| crystal | space group | case | theory | remark | result |
|---|---|---|---|---|---|
| Ta2NiCu3 | R-3m | - | ML-r2SCAN | - | Fermi-level DOS including spin-orbit effects 0.83 per eV per atom |
| praseodymium scandium zinc nitride (PrSc₉Zn₆N₁₄) | P1̄ | (1̄14) facet, from the bulk band edges | ML-HSE06 | 4f levels left out | electron affinity (EA) 1.82 eV |
| Y3Sn | I4/mmm | - | ML-r2SCAN | - | light transmittance τv of a 10 nm layer 29.4 % |
| MgLi₂SiTe₃Se | Pna2₁ | at 300 K | ML-r2SCAN | - | median group velocity of heat-carrying phonons 1.62 km s⁻¹ |